Crystal; Symmetry; System; Theory; Remark; Result
tetragonal hafnium oxide; No. 136; Va_O migration, ion charge: -2, path: the easiest; ML-HSE06 on a learned potential's paths; -; migration energy 1.2 eV
junction between AlN and In₀.₁₈₇₅Al₀.₈₁₂₅N, (0001) orientation, at the in-plane lattice constant of InN; -; -; ML-HSE06+SOC; this method failed a lab check; conduction-band offset (second layer minus the first layer) -0.7 eV